## gallium orthovanadate [P6_3mc, #186]
ML-r2SCAN meta-GGA results
estimated band gap: 4.05 eV

## CdZnTe2(001) [zincblende (100)] grown on Si(110), coincidence cell 2
ML-r²SCAN+rVV10 results
remark: this method failed a lab check
work of separation: 1.07 J/m²

## interface between Li(110) and spinel-structured ZnAl2O4(001)
ML-r²SCAN+rVV10 results
remark: this method failed a lab check
work of separation: 1.35 J/m²

## ZrSe3 monolayer/Bi(01-12)
ML-r²SCAN+rVV10 with HSE06 band edges results
remark: this method failed a lab check
electron barrier: 0.43 eV

## Pm-3n V3Si(100) on Fm-3m K2Te(111)
ML-r²SCAN+rVV10 with HSE06 band edges results
remark: this method failed a lab check
electron barrier: 0.27 eV

## Nd10In9Ni6Au5 [Imm2]
ML-r2SCAN meta-GGA results
bulk modulus: 81 GPa

## Y5ZrCu4 [P1, #1]
ML-r2SCAN meta-GGA results
bulk modulus: 66 GPa

## TmCuB5O10 [Ibam, #72]
ML-HSE06 hybrid DFT results
electronic permittivity: 2.94

## amorphous Sn0.6Zn0.3Hf0.1O1.7
ML-r2SCAN meta-GGA results
remark: a learned potential made the glass
static dielectric constant: 15.2

## LaSi on AlGaN2(000-1)
ML-r²SCAN with HSE06 band edges results
remark: this method failed a lab check
electron barrier: 1.96 eV

## AlIr2Ga6 [P321, #150], (10-10) surface plane
ML-r2SCAN meta-GGA results
adsorption energy of H by r2SCAN: -0.38 eV

## P21/c Co2Al9(001) on Pm-3m TiRe(100), fit 2
ML-r²SCAN+rVV10 results
remark: this method failed a lab check
work of separation: 5.46 J/m²

## ZnFeTe3O8 [C2, #5]
ML-r²SCAN+U results
energy of formation: -1.32 eV/atom

## CaZn7Se8 [F-43m, #216], Se-on-Zn antisite defect
ML-HSE06 hybrid DFT results
remark: further charges may be stable
transition level above valence band (0/-1): 1.76 eV

## InTc2SbPd16 [P-6m2, #187]
ML-r2SCAN meta-GGA results
bulk modulus: 185 GPa

## Pt(110) contact to cubic CuI(100), coincidence cell 2
ML-r²SCAN+rVV10 with HSE06 band edges results
remark: this method failed a lab check
electron barrier: 2.07 eV

## Mg4NiW3O13 [Cmmm, #65]
ML-r2SCAN meta-GGA results
shear modulus: 82 GPa

## ZnS0.8125Te0.1875/GaAs interface on GaAs(001)
ML-HSE06 + SOC results
remark: this method failed a lab check
electron barrier from the first layer into the second: -0.16 eV

## amorphous magnesium indium oxynitride (Mg0.7In0.3O0.46N0.46)
ML-r²SCAN+rVV10 results
remark: a learned potential made the glass
Young's modulus: 113 GPa

## SrPdAuAs2 [C2/m, #12]
ML-HSE06 hybrid DFT results
estimated band gap: 0.00 eV

## Zr2Mn2Zn [Immm, #71], (411) surface plane
ML-r2SCAN meta-GGA results
surface energy: 1.80 J/m2

## P6/mmm La10Si8O3(10-10) on R-3 MgPdF6(0001)
ML-r²SCAN+rVV10 results
remark: this method failed a lab check
work of separation: 5.60 J/m²

## amorphous Ge3As88S9
ML-r²SCAN+rVV10 results
remark: a learned potential made the glass
Young's modulus: 28.8 GPa

## CaBeS2 [P-4m2]
ML-r2SCAN meta-GGA results
bulk modulus: 65 GPa

## NaBiSeS [R3m]
ML-r²SCAN and r²SCAN+rVV10 results
static permittivity: 44.2

## Ba2PbO3 [P21/c]
ML-HSE06 hybrid DFT results
estimated band gap: 3.44 eV

## Ca2Ge(001) grown on SnO2(100)
ML-r²SCAN+rVV10 with HSE06 band edges results
valence offset (film less substrate): 3.64 eV

## MgGeAs2 [I-42d], Li on Mg's site
ML-HSE06 hybrid DFT results
remark: further charges may be stable
transition level above valence band (0/-1): 0.01 eV

## β-Al1.5Ga0.5O3/β-Al0.75In0.25GaO3 interface on β-Al0.25Ga1.75O3(−201)
an ML model of a dielectric-dependent hybrid + SOC results
remark: this method failed a lab check
hole barrier from the first layer into the second: -0.44 eV

## amorphous Te0.54Ta0.34Mg0.12O2.05
an ML model of a learned potential results
density: 5.34 g/cm³

## K3Na2IrO6 [C2/m]
ML-r2SCAN meta-GGA results
estimated band gap: 0.00 eV

## palladium diselenide [P6_3/mmc, #194]
ML-r2SCAN meta-GGA results
bulk modulus: 48.5 GPa